C2/m Hf2Te(001) on I4/mcm Ni2B(211) by ML-r2SCAN+rVV10 → work function of Hf$_{2}$Te minus that of Ni$_{2}$B -1.79 eV